Estimates, from a fitted model

# ML-estimated enthalpy of formation [eV atom⁻¹]; ML-estimated total thermal conductivity [W/m·K]
Co2FI = -0.82 4.82
CdSnSr = -0.52 1.66
Cu5Se3 = -0.20 2.78
LaSn1.37Pb1.63 = -0.59 19.0
MnN2 = 0.06 15.5
Ba2CuMoS6 = -1.35 0.71
Bi4O20Zr7 = -2.91 2.33
GaO3Sm = -3.09 6.1
samarium tritelluride (SmTe3) = -1.04 23.1
Br6Cs2ErNa = -2.17 0.51
AgF4Fe = -2.10 1.75
Bi2Ge4O13Sr2 = -2.07 1.35
O3S4Ta4 = -1.82 6.1
AuSn3 = -0.11 28.5
FeHo2Se4 = -1.57 1.58
K3Na2ZnH7 = -0.28 1.79
Zn2Mo3S8 = -0.88 4.27
Cu5Mg3O8 = -1.61 6.0
MoO4Si = -2.51 9.6
Cu2S3 = -0.20 10.5
Rb2NaLuCl6 = -2.44 0.99
Ba2ClN = -1.63 1.29
europium oxyfluoride (EuOF) = -3.81 4.62
GdCrAg2C2 = -0.02 3.54